Surrogate-model predictions

Formula & Theory & Remark & W_sep [J/m²] \\
\hline
Pm-3m BaMoO3(110) on Pm-3m LaPd3(100) & estimated r2SCAN+rVV10 & - & 1.5 \\
BaSnO3(100) deposited on tetragonal GeO2(100) & estimated r2SCAN+rVV10 & - & 1.1 \\
Fm-3m TaC(100) on Fm-3m Xe(111) & estimated r2SCAN+rVV10 & this method failed a lab check: work of separation & 0.3 \\
P63/mmc TiSe(10-10) on C2/m TaSb2(20-1) & estimated r2SCAN+rVV10 & - & 0.7 \\
SnF3(100) deposited on CdSiAs2(101) & estimated r2SCAN+rVV10 & - & 0.5 \\
monoclinic MoO2(100) deposited on La4Ti3O12(0001) & estimated r2SCAN+rVV10 & this method failed a lab check: work of separation & 1.2 \\
TiSi(110) deposited on Ca2Ta2O7(110) & estimated r2SCAN+rVV10 & this method failed a lab check: work of separation & 1 \\
TaC(100) deposited on Pd3B(110) & estimated r2SCAN+rVV10 & - & 2.4 \\
Pm-3m CoAl(100) on Pm-3m LiTl(111) & estimated r2SCAN+rVV10 & - & 3 \\
cubic CdSe(100) deposited on SrS2(112) & estimated r2SCAN+rVV10 & - & 0.6 \\
Pt2Si3(10-10) deposited on HfMo2(100) & estimated r2SCAN+rVV10 & - & 4.6 \\
Ti2GaC(0001) deposited on BaF2(111) & estimated r2SCAN+rVV10 & this method failed a lab check: work of separation & 1 \\